Q: What does ML-DFT (r2SCAN) give for Hf3SnO (space group Cmcm)?
A: The DOS at the Fermi level (SOC included) is 0.448 per eV per atom.

Q: What does ML-DFT (r2SCAN) give for Y7Fe4Ni3Rh6 (space group C2/m)?
A: The DOS at the Fermi level (SOC included) is 0.531 per eV per atom.